1. Ca₃SiO (space group Pmmm), Ca diffusion via vacancies, ion charge: 2, path: the easiest: ML-r2SCAN on a learned potential's paths E_mig 0.5 eV
2. Sr2Sc3Ti3B8 (space group P63/mmc): ML-r2SCAN, quasi-harmonic to first order αV/3 at 300 K (r2SCAN) 9 ×10⁻⁶ K⁻¹